Surrogate-model predictions for possibly hypothetical materials.

compound, space group, functional, static ε_r
Al₂BP₃O₁₂, "P6₃/m, No. 176", ML-r2SCANh, 5.42
Al₄SiC₄, "P6₃cm, No. 185", ML-r2SCAN meta-GGA, 14.2
C₁₂H₁₉BO₃, "P1̄, No. 2", ML-r2SCAN+rVV10 and PBEsol+U, 3.69
KTlBr₄, "I4₁/a, No. 88", ML-r2SCAN and r2SCAN+rVV10, 7.9
CaZrN2, R-3m, ML-r2SCAN meta-GGA, 80
NaLiBe₃O₄, "P1̄, No. 2", ML-r2SCAN+U and HSE06, 8.1
K₃GaSb₂, "Ibam, No. 72", ML-r2SCAN and r2SCAN+rVV10, 11.1
La₈GaAl₇O₂₄, "Pm3̄m, No. 221", ML-r2SCAN meta-GGA, 34.5